Predictions of a model fitted to DFT for known or invented materials (not simulated directly)

Calculations on a (301)-oriented Pt4Ni3Si surface (space group I4/mmm) with an ML model of the study of adsorption in HSE06+D4 (starting from r2SCAN's structures) yield an adsorption energy of CO by HSE06+D4 of -2.1 eV.

Calculations on a BaZr0.5Sn0.5O3/Ba0.5Sr0.5Sn0.75Ge0.25O3 heterostructure, coherently strained to (001)-oriented LaInO3 with an ML model of a dielectric-dependent hybrid with spin–orbit coupling (remark: this method failed a lab check) yield an electron barrier from the first layer into the second of -3.6 eV.

With ML-r2SCAN meta-GGA, we obtain for crystalline MoWC2 in contact with amorphous alumina (remark: a learned potential made the glass; this method failed a lab check) an effective work function of 4.2 eV.

With an ML model of the study of adsorption in HSE06+D4 (starting from r2SCAN+rVV10's structures), we obtain for the (20-1) surface of PdGeSe3 (space group C2/m) an adsorption energy of CO by HSE06+D4 of -0.2 eV.

Calculations on Ti3Ta in contact with amorphous hafnium silicate, with 7 interfacial O atoms per nm² with ML-r2SCAN meta-GGA (remark: a learned potential made the glass) yield a unrelaxed work of separation of 2.0 J/m².

Calculations on thallium(0001) bonded to Si-terminated lanthanum oxyorthosilicate (010) with ML-r2SCAN+rVV10 with HSE06 band edges yield an electron barrier of 2.0 eV.

With ML-r2SCAN+rVV10, we obtain for the Pt3Sn(111)/monolayer zirconium disulfide junction a unrelaxed work of separation of 1.1 J/m².

Calculations on the platinum silicide (100) [Pnma]/calcium sulfide (100) [Fm-3m] interface with ML-r2SCAN+rVV10 (remark: this method failed a lab check) yield a work of separation of 1.1 J/m².

Calculations on Mg4NiPt3 (space group R-3m) with ML-r2SCAN meta-GGA yield a shear modulus of 45 GPa.

With ML-r2SCAN meta-GGA, we obtain for In in dilute solid solution in metallic rhodium (space group Fm-3m) a heat of solution from its element of -0.4 eV.

With ML-r2SCAN meta-GGA, we obtain for AlZn4GaNi4 (space group P2) a plasma frequency of 5.1 eV.

With ML-r2SCAN meta-GGA, we obtain for GeIrAg (space group Cmcm) a plasma frequency of 4.3 eV.

Calculations on a PbZr0.75Sn0.25O3/Ca0.5Pb0.5ZrO3 heterostructure, coherently strained to (001)-oriented LaLuO3 with an ML model of a dielectric-dependent hybrid with spin–orbit coupling (remark: this method failed a lab check) yield an electron barrier from the first layer into the second of 1.3 eV.

Calculations on the Rh–B exchange defect in BRhSb2 (space group R3m) (charge: 0) with ML-r2SCAN+rVV10 yield an energy to exchange two nearby atoms of 1.8 eV.

With ML-DD-RSH-CAM, we obtain for an O atom occupying a Sb lattice site in half-Heusler yttrium platinum antimonide (remark: further charges may be stable) a transition level above valence band (+1/0) of 0.0 eV.

Calculations on BaGeAs2O8 (space group C2/m) with ML-r2SCAN meta-GGA yield a mean electron effective mass of 0.5 electron masses.

With ML-r2SCAN+rVV10, we obtain for Hg24Cd7CrSe32 (space group Cm) a plasma frequency of 0.5 eV.

With ML-HSE06 hybrid DFT, we obtain for amorphous Si0.77Sc0.23O1.885 (remark: a learned potential made the glass) an estimated gap with tail states of 5.7 eV.

With ML-r2SCAN+rVV10, we obtain for C4H16Cl3CeO4 (space group P-1) an estimated band gap of 1.2 eV.

With ML-r2SCAN meta-GGA, we obtain for Sn3AuP (space group P2_1/m) a shear modulus of 21 GPa.

With ML-r2SCAN meta-GGA, we obtain for Ga2Pt2Nd (space group Fddd) a formation energy of -1.0 eV per atom.

Calculations on CdCu2GeTe3Se (space group Cm) with ML-r2SCAN+rVV10 yield a mean lattice thermal conductivity with one isotope of each element at 300 K by the Boltzmann equation in r2SCAN of 4 W/(m K).

Calculations on VTi3N5 (space group Cm) with ML-r2SCAN meta-GGA yield a plasma energy in r2SCAN of 2.5 eV.

With ML-r2SCAN+rVV10, we obtain for the TaMn2Te3 bilayer (remark: this method failed a lab check) a work of separation of 0.33 J/m².